Estimated by a model fitted to DFT

| crystal | theory | remark | ideal work of separation [J m-2] |
|---|---|---|---|
| Mo<sub>2</sub>B(001) deposited on CoGa<sub>3</sub>(001) | surrogate r²SCAN+rVV10 | - | 4 |
| MoN(10-10) deposited on In(101) | surrogate r²SCAN+rVV10 | - | 1.5 |
| fluorite-type SrF<sub>2</sub>(110) covered by Be(0001) | surrogate r²SCAN+rVV10 | this method failed a lab check: a work of adhesion's change between two substrates | 0.3 |
| PtTe(0001) deposited on K<sub>3</sub>Bi(0001) | surrogate r²SCAN+rVV10 | this method failed a lab check: work of separation | 0.6 |
| Fm-3m Ag(100) on P63/mmc Zn(0001) | surrogate r²SCAN+rVV10 | - | 1.7 |
| PtSn(10-11) deposited on YZn(100) | surrogate r²SCAN+rVV10 | - | 3.7 |
| SrGa<sub>4</sub>(112) deposited on MgF<sub>2</sub>(110) | surrogate r²SCAN+rVV10 | this method failed a lab check: work of separation | 0.7 |
| BPO<sub>4</sub>(100) deposited on Mg<sub>2</sub>Ge(110) | surrogate r²SCAN+rVV10 | - | 1 |